Predictions of a model fitted to DFT for possibly hypothetical materials:

We ran ML-r2SCAN on orthorhombic La$_2$RhIr (Amm2, #38) and found that its Drude plasma frequency is 2.34 eV.
We ran ML-HSE06 on the (10$\bar{1}$0) hexagonal Na$_3$Sr$_3$Bi$_2$P surface (P$\bar{6}$2m, #189) (from the bulk band edges) and found that its ionization energy is 2.67 eV.
When triclinic BaMg$_3$Ge$_3$P$_2$PtO$_{17}$ (P$\bar{1}$, #2) is calculated with ML-r2SCAN, the static dielectric constant κ is 8.4.
We ran ML-r2SCAN+rVV10 on a NiTe$_2$ contact to single-layer MoS$_2$ and found that its energy per unit area to separate the interface into unrelaxed slabs is 0.30 J/m2.
We ran ML-r2SCAN on the (11-24) surface of HfTa2N2 (P63/mmc) and found that its work function is 3.64 eV.
We ran ML-r2SCAN on an isolated S impurity in cubic Mo (Im$\bar{3}$m, #229) and found that its heat of solution with respect to the pure elemental solute is 1.24 eV.
When N$_{i}$ in orthorhombic CuNi(CN)$_4$ (Cmcm, #63) is calculated with ML-HSE06 (remark: further charges may be stable), the (+/0) thermodynamic transition level above the valence band edge is 0.83 eV.
When the YMg(100) (Pm$\bar{3}$m)/LiNbO$_3$(11$\bar{2}$0) (R3c) interface is calculated with ML-r2SCAN+rVV10 with HSE06 band edges (remark: this method failed a lab check), the Schottky barrier to the conduction band is 0.49 eV.